rhombohedral MgAg [R-3m] by ML-r2SCAN meta-GGA => Im ε_inter at ħω = 1 eV 13.6
SrCd2H6 [P4/mmm] by ML-r2SCAN meta-GGA => stiffness coefficient c66 20.7 GPa